Predictions of a model fitted to DFT for possibly hypothetical materials

Crystal  Space group  Theory  Result
monoclinic Pd3Nb2P2  C2/m, #12  ML-r2SCAN meta-GGA  estimated E_gap 0.00 eV
tetragonal Al2Ga2Bi4Ru3O18  I-42m, #121  ML-r2SCAN+rVV10  direction-averaged phonon thermal conductivity of the isotopically pure crystal at 300 K from the Boltzmann transport equation with r2SCAN 2.62 W/mK